Compound & Space group & Case & Method & Ionization potential (IP) [eV] \\
\hline
CsLiCuAlSnS5(012) slab & P2221, orthorhombic & - & ML-r2SCAN & 4.39 \\
PbCa2Te3(001) slab & I4/mmm, tetragonal & - & ML-r2SCAN+rVV10 & 4.71 \\
RbPb4LaSe6(001) slab & I41/amd, tetragonal & - & ML-r2SCAN+rVV10 & 4.43 \\
GdAg3Te3(0001) slab & R-3, rhombohedral & - & ML-r2SCAN+rVV10 & 5.29 \\
ZnLuSbTe(11-20) slab & R3m, rhombohedral & - & ML-r2SCAN+rVV10 & 4.69 \\
Ac2Cu2O5(20-1) slab & C2/m, monoclinic & - & ML-r2SCAN+U & 4.66 \\
Tl2CdSnTe4(110) slab & I-42m, tetragonal & - & ML-r2SCAN & 4.59 \\
Rb7Ba7HgP11 & P21/m & (10-1) surface & ML-r2SCAN & 1.83 \\